ML estimates for real and hypothetical materials (not first-principles results):

La2Ce2Se3SO2 (C2) by ML-DFT-HSE06 → electronic permittivity 5.81
NaNd2RuO6 (C2/m) by ML-DFT-r2SCAN → electronic permittivity by r2SCAN 5.17
LiIn4AlS8 (F-43m) by ML-DFT-r2SCAN → electronic permittivity by r2SCAN 6.08
Cl5F35Ir8Na16 (Pnma) by ML-DFT-r2SCAN → electronic permittivity 2.46
NiO6SnTe (P-31c) by ML-DFT-HSE06 → electronic permittivity 4.00
Be3Hf2Mg3O13W (P2_1/c) by ML-DFT-HSE06 → electronic permittivity 3.73
K2RaCr2O8 (R-3m) by ML-DFT-HSE06 → electronic permittivity 2.99
O14Sm3Ti4Y (P2/m) by ML-DFT-HSE06 → electronic permittivity 4.96
Ac2F4S (R-3m) by ML-DFT-HSE06 → electronic permittivity 3.39
Br5Na4Tl (Immm) by ML-r2SCAN and r2SCAN+rVV10 → electronic permittivity 3.25
CdGa2GeN4 (I-42m) by ML-DFT-r2SCAN → electronic permittivity by r2SCAN 6.02
Bi2O11Zr4 (C2/m) by ML-DFT-HSE06 → electronic permittivity 4.78
HgOPSm (R-3m) by ML-DFT-r2SCAN → electronic permittivity 9.4
CaMg3Ti4O12 (R3) by ML-DFT-r2SCAN → electronic permittivity by r2SCAN 4.72
ZnAl2Te4 (I-4) by ML-r2SCAN and r2SCAN+rVV10 → electronic permittivity 7.40
CaHg3MgS8Zn3 (Pna2_1) by ML-DFT-HSE06 → electronic permittivity 5.33
Ge2La4O7Se2Te (P2_1/m) by ML-r2SCANh → electronic permittivity 5.23
Ca2Mn2Fe4O11(OH)4·2H2O (C2) by ML-r2SCAN+U and HSE06 → electronic permittivity 4.26
CaZn2O3 (Cmc21) by ML-DFT-r2SCAN → electronic permittivity by r2SCAN 3.70
Hf2K2S5 (C2/c) by ML-r2SCAN and r2SCAN+rVV10 → electronic permittivity 5.24
Se6Sn3W (C2/c) by ML-DFT-r2SCAN → electronic permittivity 11.6
bismuth oxide fluoride (BiOF) (I-4) by ML-DFT-r2SCAN → electronic permittivity by r2SCAN 4.20
BaCaO6Ti2 (P2_1/m) by ML-DFT-r2SCAN → electronic permittivity 5.45
Se2TeY2 (Immm) by ML-r2SCAN and r2SCAN+rVV10 → electronic permittivity 6.75
AgFe2S3 (Cmcm) by ML-DFT-HSE06 → electronic permittivity 7.75
Bi6Cu4Ge6S2Te15 (P-3m1) by ML-r2SCAN and r2SCAN+rVV10 → electronic permittivity 27.6
AsNaPtS2 (Pca2_1) by ML-DFT-r2SCAN → electronic permittivity 8.6
O8ThTi3 (P2) by ML-DFT-HSE06 → electronic permittivity 5.25
GeO4Sb2 (P4_2/mbc) by ML-DFT-HSE06 → electronic permittivity 4.84
CuMg5MnO10S (P-1) by ML-DFT-HSE06 → electronic permittivity 3.38
AlFeO6Rh2 (P-6m2) by ML-PBEsol+U, on the structure from r2SCAN+U → electronic permittivity 9.7
Cu2O4Po (I4_1/a) by ML-DFT-HSE06 → electronic permittivity 6.53